Predictions of a model fitted to DFT:

Within ML-r²SCAN, cubic SrRh in #221 is found to have a mean linear thermal expansion at 300 K of 15 ppm/K. Ti21Co16ReB19 in Pmmm was studied in ML-r2SCAN, quasi-harmonic to first order, where its mean linear thermal expansion at 300 K by r2SCAN equals 7 10⁻⁶/K. Within ML-r2SCAN, quasi-harmonic to first order, trigonal Li3Cu2Sn4 in #164 is found to have a mean linear thermal expansion at 300 K by r2SCAN of 25 10⁻⁶/K. monoclinic Li14HfV3B16 in #14 was studied in ML-r2SCAN, quasi-harmonic to first order, where its mean linear thermal expansion at 300 K by r2SCAN equals 18 10⁻⁶/K. Within ML-r²SCAN, monoclinic C24H44N2O4 in #7 is found to have a mean linear thermal expansion at 300 K of 25 ppm/K. cubic Sc3InO in #221 was studied in ML-r2SCAN+rVV10, quasi-harmonic to first order, where its mean linear thermal expansion at 300 K by r2SCAN equals 11 10⁻⁶/K. Within ML-r²SCAN, trigonal PrGeBO5 in #144 is found to have a mean linear thermal expansion at 300 K of 5 ppm/K. Within ML-r2SCAN, quasi-harmonic to first order, orthorhombic Mn7InGa2FeAg5 in #71 is found to have a mean linear thermal expansion at 300 K by r2SCAN of 18 10⁻⁶/K. orthorhombic MnCa2ZnTe4 in #35 was studied in ML-r2SCAN+rVV10, quasi-harmonic to first order, where its mean linear thermal expansion at 300 K by r2SCAN equals 11 10⁻⁶/K. SrNiAl4 in Pmma was studied in ML-r²SCAN, where its mean linear thermal expansion at 300 K equals 13 ppm/K. Within ML-r²SCAN, hexagonal TiPdAs in #189 is found to have a mean linear thermal expansion at 300 K of 12 ppm/K. orthorhombic Mn3InGa60 in #64 was studied in ML-r²SCAN, where its mean linear thermal expansion at 300 K equals 19 ppm/K. Within ML-r2SCAN, quasi-harmonic to first order, tetragonal Y2NbPt4Ge3 in #115 is found to have a mean linear thermal expansion at 300 K by r2SCAN of 10 10⁻⁶/K. Within ML-r2SCAN, quasi-harmonic to first order, triclinic Sr5Fe5BiCo4O20 in #1 is found to have a mean linear thermal expansion at 300 K by r2SCAN of 10 10⁻⁶/K. Within ML-r2SCAN+rVV10, CaAgAs in C2 is found to have a mean linear thermal expansion at 300 K of 16 ppm/K. DyGaO3 in Pnma was studied in ML-r²SCAN, where its mean linear thermal expansion at 300 K equals 8 ppm/K. Within ML-r2SCAN+rVV10, monoclinic La3CS2 in #12 is found to have a mean linear thermal expansion at 300 K of 9 ppm/K. tetragonal Ti3Ni8Ge4O in #139 was studied in ML-r2SCAN, quasi-harmonic to first order, where its mean linear thermal expansion at 300 K by r2SCAN equals 12 10⁻⁶/K. rhombohedral dinickel orthosilicate in #167 was studied in ML-r2SCAN, quasi-harmonic to first order, where its mean linear thermal expansion at 300 K by r2SCAN equals 7 10⁻⁶/K. tetragonal Ba3GdFe4Ni15P21 in #134 was studied in ML-r2SCAN, quasi-harmonic to first order, where its mean linear thermal expansion at 300 K by r2SCAN equals 11 10⁻⁶/K. Within ML-r²SCAN, Ba5Ta4Ga2O18 in P-3m1 is found to have a mean linear thermal expansion at 300 K of 9 ppm/K. Within ML-r2SCAN, quasi-harmonic to first order, orthorhombic ThRh2Ni3 in #65 is found to have a mean linear thermal expansion at 300 K by r2SCAN of 10 10⁻⁶/K. ZrC in Fm-3m was studied in ML-r2SCAN, quasi-harmonic to first order, where its mean linear thermal expansion at 300 K by r2SCAN equals 6 10⁻⁶/K. rhombohedral TaMnV2Si2 in #160 was studied in ML-r2SCAN, quasi-harmonic to first order, where its mean linear thermal expansion at 300 K by r2SCAN equals 6 10⁻⁶/K. Within ML-r2SCAN, quasi-harmonic to first order, ZrAu3 in Pm-3m is found to have a mean linear thermal expansion at 300 K by r2SCAN of 14 10⁻⁶/K. Gd3Ca2Te in Immm was studied in ML-r2SCAN, quasi-harmonic to first order, where its mean linear thermal expansion at 300 K by r2SCAN equals 15 10⁻⁶/K. Within ML-r2SCAN, quasi-harmonic to first order, orthorhombic WNiSi in #62 is found to have a mean linear thermal expansion at 300 K by r2SCAN of 7 10⁻⁶/K. Within ML-r2SCAN, quasi-harmonic to first order, hexagonal MgHg3TiAl3As3O18 in #188 is found to have a mean linear thermal expansion at 300 K by r2SCAN of 5 10⁻⁶/K. tetragonal CdB2GeAs4 in #121 was studied in ML-r2SCAN+rVV10, quasi-harmonic to first order, where its mean linear thermal expansion at 300 K by r2SCAN equals 6 10⁻⁶/K. Within ML-r²SCAN, monoclinic Co9Ga8Sb2 in #12 is found to have a mean linear thermal expansion at 300 K of 13 ppm/K. Within ML-r²SCAN, trigonal Y2Nb7Cu22S29 in #164 is found to have a mean linear thermal expansion at 300 K of 12 ppm/K. Within ML-r²SCAN, monoclinic Zn9Cd3As4Se4S14 in #8 is found to have a mean linear thermal expansion at 300 K of 7 ppm/K.